Calculated results with some random noise added

Formula, System, Method, Remark, Result
polar orthorhombic HfO2, N-on-O substitution next to a single H interstitial, approximate HSE06, -, association energy for N_O(+1) + H_i(+1) → N_O–H_i(+2) -0.28 eV
wurtzite GaN, S substituting for N paired with a vacancy on the Ga sublattice at nearest-neighbour distance, approximate HSE06, S_N–v_Ga can rearrange into a lower defect, fixed-charge binding energy (q = -2) 2.77 eV